compound, space group, method, estimated band gap [eV]
Hf2MgTa10Si13Ni14, R3m, ML-r²SCAN, 0.1
Ca₃Cr₂Si₄O₁₄, "C2/c, no. 15", ML-r2SCAN+U, 3.1